Estimates for ideal, clean interfaces

{"compound": "Co2MnSi(111)/La2O2Te(101)", "method": "surrogate r2SCAN+rVV10", "remark": "this method failed a lab check: work of separation", "work of separation [J/m²]": 1.4}